Surrogate-model predictions

At the estimated hybrid DFT (HSE06) level, a magnesium atom occupying a titanium lattice site complexed with a tantalum atom occupying a titanium lattice site (Mg_Ti–Ta_Ti) in rutile (TiO2) (remark: shallow levels aren't counted) shows an ε(1-/2-) − Ev of 3.23 eV. According to estimated hybrid DFT (HSE06), boron on the nitrogen site complexed with an interstitial chlorine atom (B_N–Cl_i) in h-BN (space group No. 194) (remark: shallow levels aren't counted) has an ε(1+/0) − Ev of 1.84 eV. According to ML-estimated hybrid DFT (HSE06), Ga on C's site next to interstitial Cr in C (space group Fd-3m) (remark: shallow levels aren't counted) has an ε(1+/0) − Ev of 3.04 eV. According to ML-hybrid DFT (HSE06), a beryllium atom occupying an indium lattice site complexed with a tin atom occupying an indium lattice site (Be_In–Sn_In) in bixbyite In2O3 (remark: shallow levels aren't counted) has an ε(1+/0) − Ev of 0.86 eV. According to ML-predicted hybrid DFT (HSE06), Al on Mo's site next to interstitial H in 2H-MoS2 (space group P63/mmc) (remark: shallow levels aren't counted) has an ε(1-/2-) − Ev of 0.78 eV. At the ML-predicted hybrid DFT (HSE06) level, Sr on Zr's site next to a vacancy of Zr in monoclinic ZrO2 (space group P21/c) (remark: shallow levels aren't counted) shows an ε(4-/6-) − Ev of 2.79 eV. According to estimated hybrid DFT (HSE06), a manganese atom occupying a hafnium lattice site complexed with an interstitial copper atom (Mn_Hf–Cu_i) in ferroelectric orthorhombic HfO2 (remark: shallow levels aren't counted) has an acceptor ionization energy (0/1-) of 3.05 eV. According to surrogate hybrid DFT (HSE06), a lithium atom occupying an aluminum lattice site complexed with a tin atom occupying an aluminum lattice site (Li_Al–Sn_Al) in corundum (Al2O3) (remark: shallow levels aren't counted) has an ε(2+/1+) − Ev of 0.37 eV.